# Learned estimates of DFT results for real and hypothetical materials

[ML-r2SCAN+rVV10 with HSE06 band edges] I4/mmm Ca4As2O(101) on F-43m BeS(100): hole barrier from Ca4As2O into BeS = 1.7 eV
[ML-HSE06] orthorhombic MgSb2Se4 (space group No. 36), selenium antisite on the magnesium site (SeMg) (remark: further charges may be stable): E(0/-1) - E_VBM = 0.8 eV
[ML-r2SCAN] monoclinic Cs3AlTi2O7(010) (space group No. 15), from the bulk band edges: ionization energy = 4.2 eV
[ML-r2SCAN+rVV10 with HSE06 band edges] Cd(10-10) contact to GeSe monolayer (remark: this method failed a lab check): barrier height Φ_Bn = 0.8 eV
[ML-r2SCAN] MgFe2As2 (space group P42/nmc) (remark: without LO-TO splitting): highest phonon wavenumber at q = 0 (without LO–TO splitting) = 299 1/cm
[ML-r2SCAN] Ge(001) covered by MgIn: interface energy E_int = 0.5 J/m2
[ML-r2SCAN] rhombohedral Zn4Si3Sn9O24 (space group No. 155): enthalpy of formation = -1.9 eV atom⁻¹
[ML-r2SCAN+rVV10 with HSE06 band edges] rhombohedral Bi(0001)/tetragonal Ga2AsP(100) [zincblende (110)] (remark: this method failed a lab check): barrier height Φ_Bn = 1.2 eV
[ML-HSE06] triclinic C10H17NO3S (space group No. 2): estimated E_gap = 5.4 eV
[ML-r2SCAN+rVV10] amorphous Si79Co16Ge5 oxide (remark: a learned potential made the glass): mass density (ρ) = 2.6 g/cc
[ML-r2SCAN] monoclinic ScBe2InSi2N6 (space group No. 15): bulk modulus = 205 GPa
[ML-r2SCAN+rVV10] Pd(111) contact to PtTe2 monolayer: unrelaxed work of separation W_sep = 1.9 J/m2
[ML-r2SCAN] tetragonal La5Mn18Cu3Bi4Se13 (space group No. 107): Drude plasma frequency = 1.4 eV
[ML-r2SCAN] PbW4O12 (space group Im-3m), (110) surface: surface energy per unit area = 1.0 J/m2
[ML-r2SCAN+rVV10] tetragonal Sc2Ge2SbO (space group No. 129): bulk modulus = 87 GPa
[ML-r2SCAN] orthorhombic SrMnCoO4 (space group No. 70): shear elastic modulus = 47 GPa